Surrogate-model predictions for known or invented materials (not first-principles results):

Task: estimate the ML-r2SCAN+rVV10 result for HfTeSe₄ (No. 74).
Answer: mean electron effective mass 0.26 electron masses

Q: What does ML-r²SCAN give for Hf₁₅SiO₃₂ (No. 121)?
A: The mean electron effective mass is 2.2 electron masses.

Q: What does ML-r2SCAN+rVV10 give for CaSrNI (No. 160)?
A: The mean electron effective mass is 0.6 electron masses.

Q: What does ML-r2SCAN+rVV10 give for C₁₆H₄N₄Cl₄ (No. 2)?
A: The mean electron effective mass is 3 electron masses.

Q: What does ML-r²SCAN give for TcK₂Br₆ (No. 164)?
A: The mean electron effective mass is 2.6 electron masses.

Task: estimate the ML-r2SCAN+rVV10 result for MgGa2Br8 (C2/m).
Answer: mean electron effective mass 0.5 electron masses

Q: What does ML-r2SCAN+rVV10 give for C₁₂H₁₁IN₂O (No. 2)?
A: The mean electron effective mass is 6 electron masses.

Task: estimate the ML-r2SCAN+rVV10 result for MnMg₃Te₄ (No. 8).
Answer: mean electron effective mass 1.9 electron masses

Q: What does ML-r²SCAN give for Ca6Hf2Nb3Al9O30 (C2/m)?
A: The mean electron effective mass is 7 electron masses.

Task: estimate the ML-r2SCAN+rVV10 result for RbI3 (Pnma).
Answer: mean electron effective mass 3 electron masses

Q: What does ML-r2SCAN+rVV10 give for Rb9Tl6CuI16 (C2/m)?
A: The mean electron effective mass is 0.8 electron masses.

Task: estimate the ML-r2SCAN+rVV10 result for TlSbH2F8 (P1).
Answer: mean electron effective mass 1.5 electron masses

Task: estimate the ML-r²SCAN result for AlCuSi₂O₆ (No. 15).
Answer: mean electron effective mass 0.6 electron masses

Task: estimate the ML-r2SCAN+rVV10 result for Be₂ZnSeS₂ (No. 36).
Answer: mean electron effective mass 0.5 electron masses

Task: estimate the ML-r²SCAN result for RbSi₂SO₃F₅ (No. 14).
Answer: mean electron effective mass 8 electron masses

Q: What does ML-r²SCAN give for Au₃BiAg₃ScNp₄Se₁₂ (No. 7)?
A: The mean electron effective mass is 1.9 electron masses.

Task: estimate the ML-r²SCAN result for NaEu3Si4O13 (P-1).
Answer: mean electron effective mass 32 electron masses

Task: estimate the ML-r2SCAN+rVV10 result for NaSbSe₂ (No. 227).
Answer: mean electron effective mass 0.26 electron masses

Q: What does ML-r2SCAN+U give for TlMnP₂O₈F₂ (No. 2)?
A: The mean electron effective mass is 1.5 electron masses.

Q: What does ML-r²SCAN give for Bi₈Ag₈Zn₇MgF₄₈ (No. 160)?
A: The mean electron effective mass is 1.5 electron masses.

Q: What does ML-r2SCAN+rVV10 give for C₁₀H₁₅ClV₄OSSr (No. 2)?
A: The mean electron effective mass is 15 electron masses.

Q: What does ML-r2SCAN+rVV10 give for ZrLiKTeO₂ (No. 2)?
A: The mean electron effective mass is 1.8 electron masses.

Task: estimate the ML-r²SCAN result for C₁₆H₁₄CdN₆ (No. 14).
Answer: mean electron effective mass 6 electron masses

Q: What does ML-r2SCAN+rVV10 give for C₁₂H₉I₂Nb₃Pb (No. 9)?
A: The mean electron effective mass is 4 electron masses.

Q: What does ML-r2SCAN+rVV10 give for AcNaFr₂I₆ (No. 1)?
A: The mean electron effective mass is 0.8 electron masses.

Q: What does ML-r2SCAN+rVV10 give for Mo₂SCl₂ (No. 63)?
A: The mean electron effective mass is 1.4 electron masses.

Q: What does ML-r²SCAN give for Ga₂Bi₂K₂O₇ (No. 164)?
A: The mean electron effective mass is 0.8 electron masses.

Q: What does ML-r2SCAN+U give for NiMgH₂F₂ (No. 11)?
A: The mean electron effective mass is 4 electron masses.

Task: estimate the ML-r2SCAN+rVV10 result for AlMgLi₆Cl₁₁ (No. 164).
Answer: mean electron effective mass 0.8 electron masses

Q: What does ML-r2SCAN+rVV10 give for Cs6K3Rb6Tl3AgCl17 (P2/m)?
A: The mean electron effective mass is 0.9 electron masses.

Q: What does ML-r2SCAN+rVV10 give for Be₄Mg₃P₄S (No. 166)?
A: The mean electron effective mass is 0.4 electron masses.

Task: estimate the ML-r²SCAN result for Ca₂BN₂F (No. 62).
Answer: mean electron effective mass 0.6 electron masses